Machine-learning estimates, not calculations

o-HfO2 (Pca21), complex of a Mg atom occupying a Hf site and a Re atom occupying a Hf site / estimated HSE06 (remark: shallow levels aren't counted) / E(-1/-2) − E_VBM: 4.25 eV
fluorite CaF2, interstitial Y atoms in the +3 charge state / estimated r2SCAN / activation energy for migration: 2.77 eV